Values estimated by a neural network for materials that may not exist.

Li4Co4Sn3Ge (P21/m) | ML-r²SCAN | bulk modulus 64 GPa
As₃BiTe₆ (P2₁/m), (102̄) surface, from the bulk band edges | ML-r²SCAN+rVV10 | ionization energy 4.87 eV
GeSe (100) covered by PbClF (001) | ML-r²SCAN+rVV10 (remark: this method failed a lab check) | work of separation 0.28 J/m²
BaHgMg₄Te₆ (R3̄) | ML-r²SCAN | predicted band gap 1.47 eV
Al0.625Ga0.375P0.375Sb0.625/Al0.9375Ga0.0625As0.6875Sb0.3125 on MgS0.4375Se0.5625(001) | ML-HSE06 + spin-orbit coupling (remark: this method failed a lab check) | hole barrier from the first layer into the second 0.31 eV
FeLi₃Mg₁₂O₁₆ (Im3̄m) | ML-r²SCAN+U | shear modulus 120 GPa
amorphous As90Zr10 oxide | ML-r²SCAN+rVV10 (remark: a learned potential made the glass) | formation energy -1.67 eV/atom
CoFe₂GaN (P4/mmm), neutral iron vacancy defect, Fe-rich conditions | ML-r²SCAN | formation energy 0.22 eV
Mg₁₆S₁₅Sb (Fmm2) | ML-r²SCAN and r²SCAN+rVV10 | static dielectric constant 8.0
CaMgSn2O6 (P-1) | ML-r²SCAN+U, with HSE06's ε∞ | static dielectric constant 10.1
MnMoSe₆Ti (P4₂nm) | ML-r²SCAN+U | predicted band gap 0.00 eV
AsGa (F4̄3m), diffusion of interstitial gallium, ion charge: 3, path: the easiest | ML-r²SCAN on a learned potential's paths | migration barrier 0.76 eV
AuK₅P₂ (P6₃/mmc), palladium on the phosphorus site | ML-HSE (remark: further charges may be stable) | transition level above valence band (+1/0) 0.41 eV
LiBiP2O7 (P21) | ML-r²SCAN | hole mass 3.2 m_e
GdRu2P2 (I4/mmm) | ML-r²SCAN | shear modulus 99 GPa
interface between CoSn₂ and AlP (110) | ML-r²SCAN | interface energy 0.96 J/m²
As₁₅BiGa₁₆ (P4̄m2) | ML-r²SCAN | shear modulus 45.1 GPa
interface between a-Be₂La₂O₅ and 1L-MoTe₂ | ML-r²SCAN with hybrid band edges (remark: a learned potential made the glass; this method failed a lab check) | electron barrier 3.21 eV
Lu₄O₉Sr₃ (R3̄) | ML-HSE | predicted band gap 4.89 eV
AlSe₄V₂ (Cm) | ML-r²SCAN | shear modulus 37.2 GPa
amorphous Si₁₈.₈P₁₁.₄Li₉O₄₁.₄N₁₉.₅ | ML-r²SCAN with HSE06's shift (remark: a learned potential made the glass; this method failed a lab check) | predicted Tauc gap 5.80 eV
In₀.₃₇₅Al₀.₄₃₇₅Ga₀.₁₈₇₅P/Ga₀.₈₁₂₅Al₀.₁₈₇₅P interface (substrate: InP(001)) | ML-HSE06 + spin-orbit coupling (remark: this method failed a lab check) | electron barrier from the first layer into the second -0.20 eV
Be₂O₇V₂ (P1̄) | ML-DD-r²SCANH with spin-orbit coupling | predicted band gap 4.27 eV
BiCuS₂ (001) covered by MoB₂ (101̄4) | ML-r²SCAN+rVV10 with HSE06 band edges (remark: this method failed a lab check) | electron barrier 0.10 eV
AsBa (P6̄2m) | ML-HSE | predicted band gap 0.78 eV
amorphous Si₂₄.₆Ca₁₁.₅Sr₂.₃O₅₈.₅N₃.₁ | ML-r²SCAN (remark: a learned potential made the glass) | static dielectric constant 7.6
interface between PdSn₄ and ZnO (0001̄) | ML-r²SCAN with HSE06 band edges (remark: this method failed a lab check) | electron barrier 0.19 eV
Ag₃AlMg (P2₁/c), (312̄) surface | ML-r²SCAN | work function 4.27 eV
InLi₅Te₃ (Cmcm), (010) surface, from the bulk band edges | ML-HSE | ionization energy 4.36 eV
interface between WN and CdS (0001̄) | ML-r²SCAN | interface energy -0.94 J/m²
amorphous Si87Sc10Mg3 oxide | ML-r²SCAN (remark: a learned potential made the glass) | formation energy -2.97 eV/atom
a-Al₂O₃ with a Si₃Ta metal gate | ML-r²SCAN (remark: a learned potential made the glass; this method failed a lab check) | effective work function 4.13 eV